Machine-learning estimates, not calculations

We ran ML-predicted r2SCAN on vacancy-mediated Cl_O (V_O partner) [-1] in Y2O3 (Ia-3) (bixbyite) and found that its migration barrier is 2.9 eV. We ran ML-estimated HSE06 on the +3 state of As in interstitial configuration in Sc2O3 (bixbyite) and found that its migration barrier is 1.88 eV. When interstitial Ni diffusion in SiC (F-43m) (3C, charge +2) is calculated with ML-r2SCAN, the migration energy is 2.84 eV. When interstitial Cl atoms in charge state +1 in La2O3 (hexagonal) is calculated with estimated HSE06, the migration barrier is 1.23 eV. When Al-site Ta with an adjacent Al vacancy, q = -1 in AlN (P63mc) (wurtzite) is calculated with ML-r2SCAN, the migration energy is 3.04 eV. We ran ML-estimated r2SCAN on As on Ti moving with a neighbouring V_Ti with charge -3 in rutile TiO2 and found that its migration barrier is 1.87 eV. When the +2 state of S in interstitial configuration in Y3Al5O12 (Ia-3d) (garnet) is calculated with ML-estimated r2SCAN, the rate-limiting migration barrier is 1.21 eV. When the +4 state of mobile interstitial Hf in fluorite CaF2 is calculated with ML-estimated r2SCAN, the migration enthalpy is 2.97 eV. When interstitial Sn diffusion in WS2 (P63/mmc) (bulk 2H, charge +2) is calculated with surrogate r2SCAN, the migration barrier is 1.48 eV. We ran surrogate r²SCAN on vanadium hopping between interstitial positions in zinc-blende boron monoarsenide (F$\bar{4}$3m) (q = 0) and found that its migration barrier is 2.48 eV. When migration of interstitial Re in SiGe (F-43m) (ordered zinc-blende, charge +3) is calculated with ML-estimated r2SCAN, the migration barrier is 1.55 eV. When interstitial Al diffusion in HfSiO4 (I41/amd) (zircon-type, charge -1) is calculated with surrogate r2SCAN, the rate-limiting migration barrier is 1.07 eV. When Ru in interstitial configuration carrying total charge +2 in BeO (P63mc) (wurtzite) is calculated with ML-HSE06, the long-range migration barrier is 2.32 eV. We ran ML-HSE06 on P migration by the vacancy mechanism in SrTiO3 (I4/mcm) (tetragonal, on O's site, paired with a vacancy of O, charge +1) and found that its migration energy is 1.75 eV. We ran ML-estimated r2SCAN on interstitial Ga atoms, q = +3 in AlAs (F-43m) (zinc-blende) and found that its long-range migration barrier is 1.17 eV. We ran ML-HSE06 on interstitially diffusing S with charge 0 in rhombohedral LiTaO3 and found that its migration barrier is 0.84 eV. We ran ML-predicted HSE06 on interstitial Mn, q = +4 in polar orthorhombic HfO2 and found that its migration energy is 2.7 eV. When C_i carrying total charge +2 in Ga2O3 (β-phase) is calculated with surrogate r2SCAN, the migration barrier is 1.28 eV. We ran ML-estimated r2SCAN on diffusing Sn interstitials in the +2 charge state in ZrO2 (monoclinic) and found that its migration barrier is 2.39 eV. We ran ML-r2SCAN on Cr atom at an interstitial site with charge 0 in C (diamond-cubic) and found that its kinetic barrier to long-range diffusion is 2.31 eV.